Surrogate-model predictions

With ML-r2SCAN meta-GGA, we obtain for orthorhombic NbIr2 (#62) a reflectance at 550 nm of 57.6 %.

Calculations on tetragonal NiRh6Pt (#123) with ML-r2SCAN meta-GGA yield a reflectance at 550 nm of 79.0 %.

With ML-r2SCAN meta-GGA, we obtain for tetragonal Y2RuGa (#123) a reflectance at 550 nm of 50.1 %.

Calculations on hexagonal Sr3Hf3Rh9B2 (#189) with ML-r2SCAN meta-GGA yield a reflectance at 550 nm of 45.9 %.

Calculations on rhombohedral Rb9Ca3Ni7H26 (#146) with ML-r2SCAN meta-GGA yield a reflectance at 550 nm of 11.9 %.

With ML-r2SCAN+rVV10, we obtain for U3Co9Se17 (P21/m) a reflectance at 550 nm of 42.4 %.

Calculations on hexagonal Mn2NbAlCo8 (#191) with ML-r2SCAN meta-GGA yield a reflectance at 550 nm of 58.3 %.

With ML-r2SCAN meta-GGA, we obtain for hexagonal Sc3RuAl3Ge2 (#189) a reflectance at 550 nm of 47.3 %.